Estimates, from a fitted model

For each compound: ML-estimated bandgap [electron-volts]; ML-estimated melting point [kelvins]; ML-estimated Debye characteristic temperature [kelvin]; ML-estimated isotropic shear modulus [GPa]; ML-estimated coefficient of thermal conductivity [W/(m K)]
Sc3S2O2 is 2.43, 2100, 510, 59, 8
Ca1.5Sr0.5PtN2 is 0.92, 1600, 330, 47.0, 4.1
CuIn0.2Zn0.8Se2 is 1.26, 1200, 240, 23.5, 2.6
SbBr3Cl8 is 2.14, 290, 130, 4.23, 1.0
sulphur monoxide is 3.51, 290, 210, 6.5, 4.3
In6IrO12 is 1.54, 1600, 410, 63, 4.9
Ge0.75Zn0.25 is 0.76, 640, 300, 39.0, 12
Sr3DyGaO6 is 4.83, 2100, 400, 60, 1.6
RbGeV0.2Nb0.8Te5 is 0.57, 910, 140, 10.2, 0.55
praseodymium dititanate is 3.42, 2000, 500, 82, 1.8
Ga2Ag2SnBi4Te11 is 0.35, 830, 150, 15.5, 0.56
cubic Sr3PCl3 (Pm-3m) is 3.03, 1500, 280, 23.3, 2.2
Ca0.6Sr0.4In2O4 is 3.83, 2000, 430, 66, 3.0
KIn0.7Ga0.3SnS4 is 2.59, 1000, 200, 11.0, 1.0
Cu1.43Ag0.57ZnSnSe4 is 0.98, 1100, 230, 22.5, 1.6
CaBaZnP2 is 1.44, 1600, 310, 32.6, 1.8
Ir8S7.5O7.5 is 1.12, 1600, 360, 76, 15
Zn2In2GeO7 is 3.48, 1800, 430, 58, 5.6
Cs2AgBi0.2Sb0.8Br6 is 2.14, 800, 140, 8.9, 0.36
RbPrCdS3 is 3.03, 1400, 210, 17.4, 1.1
Gd2Sm2SeO5 is 3.50, 2300, 330, 55, 2.9
KSmSn0.95Ge0.05S4 (P21) is 2.63, 1200, 210, 14.1, 1.1
AgTi1.34Ge0.66S4 is 0.87, 1200, 280, 25.4, 0.75
Be0.4Cd0.6Ga2Se4 is 2.59, 1300, 240, 24.4, 1.7